Output of a DFT surrogate for known or invented materials (not calculations)

According to ML-DFT-PBEsol, Pt3Pd2Bi3Sn2Zn5 (F-43m) has a resistivity at 300 K of 21.4 μΩ cm.
At the ML-DFT-PBEsol level, CuB2Te4 (Fd-3m) shows a resistivity at 300 K of 59 μΩ cm.
At the ML-DFT-r2SCAN level, Pt6Zn8NaC6 (P3) shows a resistivity at 300 K of 27.5 μΩ cm.
At the ML-DFT-r2SCAN level, FeTa2 (I4/mcm) shows a resistivity at 300 K of 64 μΩ cm.
According to ML-DFT-r2SCAN, Ti2B3 (Cmcm) has a resistivity at 300 K of 12.8 μΩ cm.
At the ML-DFT-r2SCAN level, NiCo10Ta4Ge8 (P-31m) shows a resistivity at 300 K of 100 μΩ cm.
At the ML-DFT-r2SCAN level, PtHf3 (P6_3/mmc) shows a resistivity at 300 K of 74 μΩ cm.
According to ML-DFT-PBEsol, Sc2YO (P4/nmm) has a resistivity at 300 K of 68 μΩ cm.
According to ML-DFT-r2SCAN, Sn5Zr5S12 (P6_3/m) has a resistivity at 300 K of 127 μΩ cm.
At the ML-DFT-r2SCAN level, CuSbTe (P1) shows a resistivity at 300 K of 52 μΩ cm.
According to ML-DFT-r2SCAN, SnGa5In4 (P4/nmm) has a resistivity at 300 K of 18.4 μΩ cm.
At the ML-DFT-r2SCAN level, Pd3Ti (Pm-3m) shows a resistivity at 300 K of 19.8 μΩ cm.
According to ML-DFT-r2SCAN, Co2CaAsN (P1) has a resistivity at 300 K of 60 μΩ cm.
At the ML-DFT-r2SCAN level, Mg2AlB4O (P-3m1) shows a resistivity at 300 K of 12.4 μΩ cm.
At the ML-DFT-r2SCAN level, Cd2Sr (Imma) shows a resistivity at 300 K of 30.2 μΩ cm.
According to ML-DFT-r2SCAN, Ag8BaAs4 (I4/m) has a resistivity at 300 K of 61 μΩ cm.